{"compound": "hexagonal AsC2PV4", "space_group": "#187", "method": "ML-DFT (r2SCAN)", "elastic stiffness constant C11 [GPa]": 363}
{"compound": "tetragonal Cl3MoS2Se6Sn4Sr4", "space_group": "#129", "method": "ML-DFT (r2SCAN)", "elastic stiffness constant C11 [GPa]": 87}
{"compound": "rhombohedral CdLaNbO6Sr", "space_group": "#160", "method": "ML-r2SCAN+U", "elastic stiffness constant C11 [GPa]": 225}
{"compound": "triclinic Ge2PS2Sr2", "space_group": "#2", "method": "ML-r2SCAN+rVV10", "elastic stiffness constant C11 [GPa]": 79}
{"compound": "Dy3Cu4Ge4", "space_group": "Immm", "method": "ML-DFT (r2SCAN)", "elastic stiffness constant C11 [GPa]": 202}
{"compound": "hexagonal palladium zinc antimonide (Pd6Zn2Sb)", "space_group": "#189", "method": "ML-DFT (r2SCAN)", "elastic stiffness constant C11 [GPa]": 202}
{"compound": "LiVP2S6", "space_group": "P2/c", "method": "ML-r2SCAN+rVV10", "elastic stiffness constant C11 [GPa]": 53}
{"compound": "tetragonal intermetallic SrLaMg2Ni", "space_group": "#123", "method": "ML-DFT (r2SCAN)", "elastic stiffness constant C11 [GPa]": 87}